Estimates, from a fitted model

ML-estimated heat of formation [eV/atom]
Hf6NiO25Sc8, -3.72
Be2Ge, -0.09
Br3Ca2O11Tl3, -1.01
Ta0.4Fe0.6, -0.16
AgNi, 0.15
O6SnTi2, -2.82
C6I4O2, 0.03
AlAs4Li (P6/mmm, #191), -0.38
Eu2Te3, -1.57
AuSi3, 0.01
PdZn3 (P63/mmc), -0.40
GaH4NO8S2, -1.32
S0.95Se0.05, -0.02
Al1.21In0.75Se3, -0.94
Br5Ge2Na (C2/c, #15), -0.90
In3W5, 0.21
B2Tl, 0.31
F9SbTe, -2.20
Co2GeO5, -1.56
H3InN2, -0.12
LiCoAsHO5, -1.57
Co0.98P0.02O (R-3m), -1.30
Cl2Nd2O9Rb2, -1.79
Pr13Si10Ho6Al9, -0.71
Ni3Ti2, -0.39
S7Sn2, -0.40
Ce3O5Rb, -3.45
Ge3Pd2 (P-3m1), -0.38
KLaMo2O8, -2.55
B2S4Zn, -0.72
H2Na2O5Se, -1.38
Co2La, -0.10